Estimates, from a fitted model

Columns: ML-estimated bandgap [eV]; ML-estimated formation enthalpy [eV/atom]; ML-estimated melting temperature T_m [K]; ML-estimated zero-frequency dielectric constant; ML-estimated average volume per atom [Å³]
BeMn3S4 (space group I-42m) | 3.1 -1.04 1619 9.8 19.25
NaCoW₂O₈ | 2.4 -2.06 1395 13.4 11.77
Li2Ca0.92Mn0.08Br4 | 5.4 -1.98 790 7.9 26.1
Gd₃Ba₁₀In₃Se₁₇S₂ | 2.4 -1.96 1574 14.8 29.5
FeI₁.₉₄Cu₀.₀₆ (space group P-3m1, No. 164) | 4.4 -0.38 819 7.1 32.4
CdIn₁.₈₅Ga₀.₁₅Te₄ | 1.3 -0.44 1043 11.9 34.0
Rb₁.₄Tb₂Cu₂.₆S₅ | 2.0 -1.53 1386 12.9 22.0
In₃Cd₃LaAs₄P₂ | 0.57 -0.44 1213 19.7 25.4
Sn₀.₉Ca₀.₁Se | 0.8 -0.57 1053 60 27.1
AgGaAl₄S₇.₂Se₀.₈ (space group P-42m, No. 111) | 3.3 -1.13 1428 7.6 21.7
Zn₀.₉₉Ga₀.₀₁O | 3.3 -1.82 2122 8.2 12.04
Al₀.₈₉In₁.₁₁HgSe₄ | 1.9 -0.67 1191 12.3 26.8
Cs2Cd3P4O14 | 4.7 -2.32 1299 8.3 15.18
CaFe₀.₇₅Co₀.₂₅O₂Cl | 1.9 -2.35 1369 11.1 15.77
ScTl₀.₉₅Cs₀.₀₅Se₂ | 1.0 -1.39 1497 28.9 25.9
Cd₂ErI₃Br₄ | 3.5 -1.27 776 8.2 34.8
Fe₀.₂₅Al₀.₇₅I₃O₉ | 2.6 -0.84 769 10.3 14.37
Ce₀.₉Hf₀.₁O₂ | 3.1 -3.79 2717 24.2 13.33
Fe₄Cu₃CeC₁₂ | 0.9 0.13 1439 15.3 10.65
BiTi₂RbO₆ | 3.3 -2.63 1387 94 13.19
CdBe2Se3 | 3.4 -0.82 1466 8.8 20.1
CoNaAs₂O₇ | 2.8 -1.58 1190 8.3 12.38
FeK₂Cl₅ | 2.2 -1.68 749 7.6 26.1
MnO₀.₉₂S₀.₀₈ (space group Fm-3m, No. 225) | 3.6 -1.95 1938 20.9 11.61